Predictions of a model fitted to DFT for real and hypothetical materials (not simulated directly):

Q: What does ML-DFT (r2SCAN) give for the (001) surface of Pb2WO5 in P21/c?
A: The ionization energy is 6.35 eV.

Task: estimate the ML-r2SCAN+rVV10 result for a rhombohedral MoS₂(0001)/cubic LiBr(110) junction (remark: this method failed a lab check).
Answer: work of separation 0.23 J/m^2

Task: estimate the ML-DFT (r2SCAN) result for Fe₂CoIr₆ in Pm3̄m.
Answer: ωp 4.28 eV

Task: estimate the ML-DFT (r2SCAN) result for La₂SiIr₃P₄ in P4̄m2.
Answer: formation energy per atom -1.08 eV/atom

Task: estimate the ML-DFT (r2SCAN) result for Ta-B amorphous alloy (19 at.% B, balance Ta) (remark: a learned potential made the glass).
Answer: formation energy -0.05 eV/atom

Task: estimate the ML-r2SCAN+rVV10 result for a neutral missing Br atom in Tl₄GeBr₆ in P4/mnc (bromine chemical potential at its upper limit).
Answer: ΔEf 2.71 eV

Q: What does ML-DFT (r2SCAN) give for Ba(IO₃)₂ (barium iodate) in Pa3̄ (remark: without LO-TO splitting)?
A: The highest optical phonon frequency at Γ is 799 cm-1.

Q: What does ML-hybrid DFT (HSE06) give for Mn₃CrSbP₄O₁₈ in Amm2?
A: The predicted E_gap is 1.93 eV.

Task: estimate the ML-r2SCAN+rVV10 result for PoNb₂O₇ in Imma.
Answer: predicted E_gap 2.40 eV

Q: What does ML-DFT (r2SCAN) give for the (100) surface of MgMo4 in I4/m?
A: The vacuum work function is 3.83 eV.

Task: estimate the ML-DFT (r2SCAN) result for crystalline Al3Ta on amorphous HfO2 (remark: a learned potential made the glass).
Answer: work of separation W_sep without relaxation 2.14 J/m^2

Q: What does ML-r2SCAN+rVV10 give for 2L-InSSe (remark: this method failed a lab check)?
A: The work of separation is 0.288 J/m^2.

Q: What does ML-DFT (r2SCAN) give for YScMg₂B₂ in R3m?
A: The room-temperature resistivity is 21.0 uOhm cm.

Q: What does ML-r2SCAN+rVV10 give for a-Sn-La-O (cation ratio Sn:La = 84:16) (remark: a learned potential made the glass)?
A: The mass density (ρ) is 6.49 g/cm3.

Q: What does ML-r2SCAN, quasi-harmonic to first order give for Pt5CuIn4 in Pmm2?
A: The r²SCAN orientation-averaged coefficient of linear thermal expansion at 300 K is 12.0 ppm/°C.

Q: What does ML-r2SCANh give for GeBr₂ (germanium dibromide) in Fd3̄m (remark: without LO-TO splitting)?
A: The highest optical phonon frequency at Γ is 184 cm-1.